Machine-learning estimates, not calculations

* ZrO2, +1 state of mobile interstitial Ag, tetragonal: ML-estimated HSE06 hopping barrier for long-range diffusion 1.53 eV